ML-r2SCAN+rVV10 with HSE06 band edges predicts that R-3m YOF(0001) on P3121 BaZnO2(0001) has a valence-band edge of YOF above that of BaZnO2 of -1.12 eV.